These calculated values have been blurred a little, so none is exact

TiO2 in P42/mnm, Zr substituting Ti and migrating via a Ti vacancy, q = -4, rutile by approximate r2SCAN => activation energy for migration (along [0 0 1]) 2.28 eV